GaP/GaAs0.4375P0.5625 on In0.5Al0.5As0.625P0.375(110) was studied in ML-HSE06 with spin–orbit coupling (remark: this method failed a lab check), where its valence band lineup (GaP measured from GaAs0.4375P0.5625) equals -0.14 eV.

Within ML-HSE06 with spin–orbit coupling, GaSb/In0.5Al0.4375Ga0.0625P on GaAs(001) (remark: this method failed a lab check) is found to have a valence band lineup (GaSb measured from In0.5Al0.4375Ga0.0625P) of 1.82 eV.

Within ML-HSE06 with spin–orbit coupling, In0.75Ga0.25As0.4375P0.5625/In0.1875Al0.8125As0.5625Sb0.4375 on InP(001) (remark: this method failed a lab check) is found to have a valence band lineup (In0.75Ga0.25As0.4375P0.5625 measured from In0.1875Al0.8125As0.5625Sb0.4375) of -0.28 eV.

Within ML-HSE06 with spin–orbit coupling, Al0.3125Ga0.6875As/Al0.4375Ga0.5625As on GaP(001) (remark: this method failed a lab check) is found to have a valence band lineup (Al0.3125Ga0.6875As measured from Al0.4375Ga0.5625As) of 0.08 eV.

Within ML-HSE06 with spin–orbit coupling, Al0.1875Ga0.8125As0.375Sb0.625/AlSb on GaSb(001) (remark: this method failed a lab check) is found to have a valence band lineup (Al0.1875Ga0.8125As0.375Sb0.625 measured from AlSb) of 0.28 eV.

Within ML-HSE06 with spin–orbit coupling, In0.8125Ga0.1875As/Al0.625Ga0.375Sb on In0.25Al0.75As(001) (remark: this method failed a lab check) is found to have a valence band lineup (In0.8125Ga0.1875As measured from Al0.625Ga0.375Sb) of -0.57 eV.

In0.125Al0.5625Ga0.3125N/ZnO on ZnO(10−10) was studied in ML-HSE06 with spin–orbit coupling (remark: this method failed a lab check), where its valence band lineup (In0.125Al0.5625Ga0.3125N measured from ZnO) equals -0.26 eV.

Zn0.125Mg0.875Se0.875Te0.125/InAs0.6875P0.3125 on InP(001) was studied in ML-HSE06 with spin–orbit coupling (remark: this method failed a lab check), where its valence band lineup (Zn0.125Mg0.875Se0.875Te0.125 measured from InAs0.6875P0.3125) equals -1.24 eV.